Surrogate-model predictions for possibly hypothetical materials (not simulated directly):

We ran ML-r²SCAN+rVV10 on Hg3Ga2S6 [R3] and found that its gap to the next-higher conduction band is 1.65 eV.

When lithium strontium lanthanum selenide (LiSrLaSe3) [Cmcm, no. 63] is calculated with ML-r²SCAN+rVV10, the gap to the next-higher conduction band is 0.46 eV.

When potassium scandium copper sulfide (KSc2CuS4) [Cmcm, no. 63] is calculated with ML-DFT-r2SCAN, the gap to the next-higher conduction band is 0.00 eV.

When Sc2GaB15Se19 [Cm, no. 8] is calculated with ML-DFT-r2SCAN, the gap to the next-higher conduction band is 0.15 eV.